# Approximate values from a learned model for possibly hypothetical materials (not calculations)

Compound & Symmetry & Case & Theory & Migration barrier [eV] \\
\hline
C7H6ClNO4S & P-1 & C migration by the vacancy mechanism, charge: 2, path: the easiest & ML-r2SCAN on a learned potential's paths & 0.96 \\
Y3TaO7 & Cmcm, orthorhombic & Y vacancy (V_Y) diffusion, ion charge: 3, path: the easiest & ML-r2SCAN on a learned potential's paths & 2.43 \\
Li3BiS3 & R-3, rhombohedral & Li vacancy (V_Li) diffusion, ion charge: 2, path: the easiest & ML-r2SCAN+rVV10 on a learned potential's paths & 0.57 \\
BaCrO4 & I41/a, tetragonal & Ba vacancy (V_Ba) diffusion, ion charge: 2, path: the easiest & ML-HSE06 on a learned potential's paths & 1.65 \\